Se2Pb(CO3)2 (#166) / ML-DFT-r2SCAN / electron effective mass: 0.99 m_e